Surrogate-model predictions

[ML-estimated r²SCAN+rVV10] hexagonal Hf5Si3(10-10) on top of cubic gallium nitride (110) (remark: this method failed a lab check: work of separation): ideal work of separation (W_sep) = 3.61 J m⁻²
[ML-estimated r²SCAN+rVV10] zinc(0001) coating on vanadium nitride (110) (remark: this method has passed no lab check, and failed one on pairs that react): separation work = 2.11 J m⁻²
[ML-estimated r²SCAN+rVV10] lead(111) coating on Al-terminated lithium aluminate (101) (remark: this method failed a lab check: a work of adhesion's change between two substrates): separation work = 0.59 J m⁻²
[ML-estimated r²SCAN+rVV10] cubic vanadium dihydride (111) on top of D03 triiron silicide (111): ideal work of separation (W_sep) = 3.15 J m⁻²
[ML-estimated r²SCAN+rVV10] Pd(111) on W2C(101) (ζ-Fe2N structure) (remark: this method has passed no lab check, and failed one on pairs that react): separation work = 4.27 J m⁻²
[ML-estimated r²SCAN+rVV10] orthorhombic lead chloride (101) on top of hexagonal scandium oxysulfide (0001): ideal work of separation (W_sep) = 0.36 J m⁻²
[ML-estimated r²SCAN+rVV10] hexagonal PtSn(10-10) on top of hexagonal tantalum disilicide (0001): ideal work of separation (W_sep) = 2.07 J m⁻²
[ML-estimated r²SCAN+rVV10] hexagonal molybdenum mononitride (11-20) on top of β-Mo2N(101): ideal work of separation (W_sep) = 4.63 J m⁻²